- weberite-type calcium pyroantimonate: ML-HSEsol estimated E_g^dir 4.06 eV
- Ga8Al16Mg3Ba6 (R-3m, #166): ML-r²SCAN interconnect figure of merit ρλ 33.1 ×10⁻¹⁶ Ω m²
- GeFeSeS (P21/m, #11): ML-r²SCAN shifted to the HSE06 gap Δn(λ → ∞) 0.54
- CoCuSb2 (P-3m1): ML-r²SCAN optical dielectric constant (real part, 633 nm) -4.0
- MgScS2Br (C2/m, #12): ML-r²SCAN B/G 1.69
- Sb2O3 (diantimony trioxide) (Pbcn, #60): ML-r²SCAN ΣI_IR 5106 km/mol
- Fe3OsAs8 (P2/m): ML-r²SCAN unsigned degree of spin polarisation at E_F 0.0 %
- MgWO4(−111) with a Ca(001) overlayer: ML-r²SCAN+rVV10 interfacial distance 1.00 Å
- CrPrTeO6 (P-31c, #163): ML-r²SCAN lower limit of lattice thermal conductivity 1.32 W/m·K
- Ag2ScYGe2 (P3m1, #156): ML-r²SCAN (remark: probably metallic, and in good metals electrons carry most of the heat) lower limit of lattice thermal conductivity 0.770 W/m·K
- NaZn2(BO3)Cl2 (P-1), Cl vacancy, in the growth that favours it most: ML-r²SCAN with HSE06 band edges (remark: further charges may be stable) energy of formation for net charge +1 with the electron chemical potential at the VBM -2.36 eV
- BaZnSe2O8 (P-3, #147): ML-r²SCAN + SOC hole-band spin splitting 0.00 meV